Task: estimate the ML-DFT (r2SCAN) result for monoclinic Pt<sub>3</sub>Hf<sub>2</sub>Y<sub>3</sub>F<sub>29</sub> (space group P2<sub>1</sub>/c).
Answer: bulk modulus B 44 GPa

Q: What does ML-DFT (r2SCAN) give for orthorhombic VCu<sub>4</sub>Al<sub>3</sub> (space group Immm)?
A: The plasma frequency is 3.2 eV.